Machine-learning estimates, not calculations

ML-predicted HSE run on 4H-SiC, Mg–F complex (Mg_Si–F_i) (remark: shallow levels aren't counted) finished: transition level below conduction band (+1/0) = 2.62 eV
ML-predicted HSE run on monoclinic HfO2 in P21/c, Ba on Hf's site next to interstitial Fe finished: binding energy (positive if they attract) (between neutral defects) = 4.33 eV
ML-estimated HSE run on sapphire (Al2O3), Be–Na complex (Be_i–Na_i) finished: binding energy (positive if they attract) (Be_i(0) + Na_i(+1) → Be_i–Na_i(+1)) = 0.51 eV
ML-estimated r²SCAN run on Ga2O3 in C2/m, N migration by the interstitial mechanism, β-phase, charge -1 finished: migration barrier = 1.31 eV
ML-estimated HSE run on wurtzite AlN in P63mc, Ca–Fe complex (Ca_Al–Fe_Al) finished: binding energy (positive if they attract) (between neutral defects) = 0.44 eV
ML-predicted HSE run on diamond cubic Si, Lu–Pd complex (Lu_Si–Pd_Si) (remark: shallow levels aren't counted) finished: transition level above valence band (+1/0) = 0.5 eV